Estimated by a model fitted to DFT

Crystal & Symmetry & Case & Theory & Result \\
\hline
α-aluminium oxide & - & Be$_{Al}$–H$_{i}$ complex & ML-estimated HSE & E$_b$ (Be$_{Al}^{1-}$ + H$_{i}^{1+}$ ⇌ (Be$_{Al}$-H$_{i}$)$^{0}$, positive = bound) 1.23 eV \\
baddeleyite (zirconium oxide) & - & W$_{Zr}$–F$_{i}$ complex & ML-estimated HSE & E$_b$ (neutral pair from neutral constituents, positive = bound) 2.6 eV \\
alpha-quartz SiO2 & P3221 & Ge on Si's site next to P on Si's site & surrogate HSE & E$_b$ (Ge$_{Si}^{0}$ + P$_{Si}^{1-}$ ⇌ (Ge$_{Si}$-P$_{Si}$)$^{1-}$, positive = bound) 1.11 eV \\
wurtzite gallium mononitride & - & Mg$_{Ga}$–Cr$_{i}$ complex & surrogate HSE & E$_b$ (Mg$_{Ga}^{1-}$ + Cr$_{i}^{3+}$ ⇌ (Mg$_{Ga}$-Cr$_{i}$)$^{2+}$, positive = bound) 1.98 eV \\